| Compound | Space group | Case | Method | Directionally averaged tensile surface stress [N/m] |
|---|---|---|---|---|
| FFe5In2(100) surface | I4/mcm, tetragonal | - | ML-DFT (r2SCAN) | 1.3 |
| Co2Y3(101) surface | Cmmm, orthorhombic | - | ML-DFT (r2SCAN) | 1.0 |
| Hf7O8S9Se(001) surface | C2/c, monoclinic | - | ML-DFT (r2SCAN) | 1.1 |
| ordered Ga0.5Al0.5Cl3(10-14) surface | R-3, rhombohedral | - | ML-DFT (r2SCAN) | 0.1 |
| BaHf2Sb2(103) surface | I4/mmm, tetragonal | - | ML-DFT (r2SCAN) | 0.8 |
| AuCaLi4(001) surface | Pmma, orthorhombic | - | ML-DFT (r2SCAN) | 0.3 |
| La2BiGa7 | P-31c | (11-23) surface | ML-DFT (r2SCAN) | 1.6 |
| Fe3Si4 | C2/m | (010) surface | ML-DFT (r2SCAN) | 1.1 |
| Ag4Fe3(20-1) surface | C2/m, monoclinic | - | ML-DFT (r2SCAN) | 1.1 |
| LaO6Sc3(111) surface | Ia-3, cubic | - | ML-DFT (r2SCAN) | 1.5 |
| ZnIn2Sn6As10 | P6/mmm | (21-31) surface | ML-r2SCAN+rVV10 | 0.6 |
| Sr2SnTe2Se2 | P21/m | (10-1) surface | ML-r2SCAN+rVV10 | 0.2 |
| BaO8P2Sn2(01-12) surface | R-3, rhombohedral | - | ML-r2SCAN+U | 0.3 |
| Ag2InSr(110) surface | Fm-3m, cubic | - | ML-DFT (r2SCAN) | 1.1 |
| ordered YSe0.25S0.75(131) surface | Cmmm, orthorhombic | - | ML-r2SCAN+rVV10 | 2.0 |
| Cu2GaSn(100) surface | Fm-3m, cubic | - | ML-DFT (r2SCAN) | 1.5 |
| Cu4Ir6La5Sb5(110) surface | P1, triclinic | - | ML-DFT (r2SCAN) | 1.1 |
| AlIr(100) surface | Pnma, orthorhombic | - | ML-DFT (r2SCAN) | 1.8 |
| Ag8Ba2Ga3Mn6Ru3(110) surface | F-43m, cubic | - | ML-DFT (r2SCAN) | 0.8 |
| ZnGe(BO3)2 | R-3 | (10-14) surface | ML-DFT (r2SCAN) | 2.5 |
| Pd4Zn2InGa | R-3m | (01-12) surface | ML-DFT (r2SCAN) | 2.3 |
| In3Pt(10-11) surface | P-3c1, trigonal | - | ML-DFT (r2SCAN) | 1.0 |
| SeTa(0001) surface | P-6m2, hexagonal | - | ML-DFT (r2SCAN) | 2.6 |
| AlLiNi2O6(111) surface | C2/m, monoclinic | - | ML-r2SCAN+U | 0.5 |
| Cs2H6Mg(110) surface | Fm-3m, cubic | - | ML-DFT (r2SCAN) | 0.0 |
| Br4CuEu(112) surface | Cmcm, orthorhombic | - | ML-DFT (r2SCAN) | 0.2 |
| ScCrZn | Pnma | (210) surface | ML-DFT (r2SCAN) | 0.6 |
| Sn2Te2Y5(110) surface | Cmce, orthorhombic | - | ML-DFT (r2SCAN) | 0.7 |
| Nb10P6SiSn2V5(11-20) surface | P3m1, trigonal | - | ML-DFT (r2SCAN) | 2.0 |
| Sr2NiHo2O8(OH) | P21/m | (10-1) surface | ML-r2SCAN+U | 1.0 |
| BaIn2O5(010) surface | Cmcm, orthorhombic | - | ML-DFT (r2SCAN) | 0.9 |
| C8H10MgN2O7 | C2/c | (110) surface | ML-r2SCAN+rVV10 | 0.2 |